Surrogate-model predictions

| formula | functional | W_sep [J/m2] |
|---|---|---|
| trigonal AgScSe2(10-12)/rhombohedral SmSI(0001) interface | ML-predicted r2SCAN+rVV10 | 0.3 |